cubic Li2S(110) contacted by face-centered cubic Ag(111) by ML-r²SCAN+rVV10 with HSE06 band edges (remark: this method failed a lab check) -> electron barrier 1.76 eV
trigonal La2O3(0001) contacted by hexagonal Be(0001) by ML-r²SCAN+rVV10 with HSE06 band edges (remark: this method failed a lab check) -> electron barrier 2.11 eV